crystal & symmetry & functional & electronic permittivity \\
\hline
Ba₂Ta₂O₇ & Cmcm & ML-r²SCANh & 4.08 \\
SrMnF₄ & P4/nmm & ML-r²SCAN and r²SCAN+rVV10 & 2.28 \\